Y2Pt3AuGa4 (P-4m2) by ML-DFT-r2SCAN => formation energy -0.95 eV per atom
lanthanum oxide fluoride (P4/nmm), Cl dopant on an O site (ClO) by ML-r2SCAN with HSE06 band edges (remark: further charges may be stable) => ε(0/−) − Ev 5.68 eV